Properties predicted by machine learning for materials that may not exist (not calculations)

[ML-r²SCAN+rVV10] ZrRu (110) deposited on Tm2O3 (110) (remark: this method failed a lab check): work of separation W_sep = 1.74 J m-2
[ML-r²SCAN+rVV10] Fm-3m KF(100) on Pnnm RuSb2(010) (remark: this method failed a lab check): work of separation W_sep = 0.18 J m-2
[ML-r²SCAN+rVV10] Li3NbO4 (110) deposited on AlGaN2 (010) [wurtzite (10-10)] (remark: this method failed a lab check): work of separation W_sep = 1.15 J m-2
[ML-r²SCAN+rVV10] BaNbO3 (100) deposited on SnO (001) (remark: this method failed a lab check): work of separation W_sep = 0.77 J m-2
[ML-r²SCAN+rVV10] PtSi (101) deposited on LiTa3O8 (010) (remark: this method failed a lab check): work of separation W_sep = 1.03 J m-2
[ML-r²SCAN+rVV10] MgSiN2 (120) deposited on RbSmS2 (10-14), coincidence cell 2 (remark: this method failed a lab check): work of separation W_sep = 0.94 J m-2
[ML-r²SCAN+rVV10] F-43m GaSb(110) on P21/m ZrS3(001) (remark: this method failed a lab check): work of separation W_sep = 0.21 J m-2
[ML-r²SCAN+rVV10] I4/mmm TiH2(112) on P42/mnm TaO2(110) (remark: this method failed a lab check): work of separation W_sep = 1.99 J m-2
[ML-r²SCAN+rVV10] Ag (110) deposited on Cu2O (110), coincidence cell 2 (remark: this method failed a lab check): work of separation W_sep = 1.71 J m-2
[ML-r²SCAN+rVV10] Sr3P2O8 (0001) deposited on ScNi2 (100), coincidence cell 3 (remark: this method failed a lab check): work of separation W_sep = 1.40 J m-2
[ML-r²SCAN+rVV10] NbSe2 (0001) deposited on Ru (10-10) (remark: this method failed a lab check): work of separation W_sep = 2.17 J m-2
[ML-r²SCAN+rVV10] A15 W (111) deposited on RuB2 (100) (remark: this method failed a lab check): work of separation W_sep = 5.30 J m-2
[ML-r²SCAN+rVV10] Pt (100) deposited on AlAs (110) (remark: this method failed a lab check): work of separation W_sep = 3.25 J m-2
[ML-r²SCAN+rVV10] CaGe2O5 (100) deposited on KYS2 (10-14) (remark: this method failed a lab check): work of separation W_sep = 0.93 J m-2
[ML-r²SCAN+rVV10] LaMg (100) deposited on ZnP2 (001) (remark: this method failed a lab check): work of separation W_sep = 2.04 J m-2
[ML-r²SCAN+rVV10] P-3m1 Zr5Te6(10-10) on I-42d CuAlSe2(110) (remark: this method failed a lab check): work of separation W_sep = 0.90 J m-2
[ML-r²SCAN+rVV10] I4/mcm Ta2B(001) on P63/mmc Mg(10-10) (remark: this method failed a lab check): work of separation W_sep = 2.82 J m-2
[ML-r²SCAN+rVV10] YCu5 (10-10) deposited on Ir (111) (remark: this method failed a lab check): work of separation W_sep = 4.17 J m-2
[ML-r²SCAN+rVV10] Pm-3m KZnF3(110) on Fd-3m Ge(111) (remark: this method failed a lab check): work of separation W_sep = 0.88 J m-2
[ML-r²SCAN+rVV10] Ba2ZrO4 (110) deposited on hexagonal MoS2 (0001) (remark: this method failed a lab check): work of separation W_sep = 0.37 J m-2
[ML-r²SCAN+rVV10] hexagonal BN (0001) deposited on BaAgP (0001) (remark: this method failed a lab check): work of separation W_sep = 0.30 J m-2
[ML-r²SCAN+rVV10] Ti2C (100) deposited on hexagonal BN (0001) (remark: this method failed a lab check): work of separation W_sep = 0.51 J m-2
[ML-r²SCAN+rVV10] Pt2Si (101) deposited on SrO (100), coincidence cell 2 (remark: this method failed a lab check): work of separation W_sep = 1.04 J m-2
[ML-r²SCAN+rVV10] Pm-3m ScPd3(100) on P42/mnm TiO2(110) (remark: this method failed a lab check): work of separation W_sep = 1.78 J m-2
[ML-r²SCAN+rVV10] SrF2 (111) deposited on CuAl2 (101), coincidence cell 2 (remark: this method failed a lab check): work of separation W_sep = 0.73 J m-2
[ML-r²SCAN+rVV10] I4/mcm CuAl2(211) on P-3m1 CaMg2Bi2(0001) (remark: this method failed a lab check): work of separation W_sep = 1.10 J m-2
[ML-r²SCAN+rVV10] InSe (0001) [P6_3/mmc] deposited on RbTmS2 (0001) (remark: this method failed a lab check): work of separation W_sep = 0.23 J m-2
[ML-r²SCAN+rVV10] Ag (111) deposited on ZnSe (100) (remark: this method failed a lab check): work of separation W_sep = 0.98 J m-2
[ML-r²SCAN+rVV10] ZnSe (110) deposited on InGaZnO4 (11-20) (remark: this method failed a lab check): work of separation W_sep = 0.75 J m-2
[ML-r²SCAN+rVV10] Cu3Sn (001) deposited on WP2 (010) (remark: this method failed a lab check): work of separation W_sep = 1.40 J m-2
[ML-r²SCAN+rVV10] Im-3m Na(110) on P42/mnm SnO2(100) (remark: this method failed a lab check): work of separation W_sep = 1.73 J m-2
[ML-r²SCAN+rVV10] LaPt2 (111) deposited on Ag (111), coincidence cell 4 (remark: this method failed a lab check): work of separation W_sep = 2.31 J m-2